## CaZnTeO5 [C2/c]
ML-HSE06 results
electronic polarizability: 10.9 Å³ per formula unit

## Sc4TaGeC2S2 [P6/mmm]
ML-r2SCAN results
imaginary dielectric function ε2 (interband only) at 1.5 eV: 15.8

## Sc3Mn3Al7Si5 [P63/mmc]
ML-r2SCAN results
imaginary dielectric function ε2 (interband only) at 0.5 eV: 32.0

## Ba2OS [R3m]
ML-r²SCAN+rVV10 shifted to the HSE06 gap results
Abbe coefficient: 17.7

## SbAs2P3Se12 [Pmmm]
ML-r²SCAN+rVV10 results
average elastic wave velocity vm: 1.62 km s⁻¹

## LaFe2Al9 [P6/mmm]
ML-r2SCAN results
lowest Drude plasma frequency: 1.72 eV

## Al9Zn2Ni4B5Pt3 [R-3c]
ML-r2SCAN results
imaginary dielectric function ε2 (interband only) at 3 eV: 14.2

## CaAgCu2 [Cmcm]
ML-r2SCAN results
density: 6.20 g cm⁻³

## Gd4Al3CrSe9O3 [Pnma]
ML-r²SCAN+U results
ΔE to next CB (same spin): 0.00 eV

## cubic AlAs (110) grown on rhombohedral Fe2O3 (01-12)
ML-r²SCAN+rVV10 results
interface dipole potential step ΔV: 0.67 eV

## Ba4ScAlNi4Sb6 [I4mm]
ML-r2SCAN results
cohesive energy of the solid: 3.92 eV per atom

## BaGaPt3 [Cmcm]
ML-r2SCAN results
unscreened intraband plasma energy: 3.12 eV

## C7H6ClNO3Se [P21/c]
ML-r²SCAN+rVV10 results
cohesive energy of the solid: 4.76 eV per atom

## Ca7Hf3VS15 [Cmmm], at 300 K
ML-r2SCAN results
lattice thermal conductivity: 2.63 W/(m·K)

## Na2CrNb2S6 [C2/m]
ML-r²SCAN shifted to the HSE06 gap results
RI (long-wavelength limit): 3.22

## Bi2OSe2 [R3m]
ML-r²SCAN+rVV10 results
largest phonon band gap: 49 cm^-1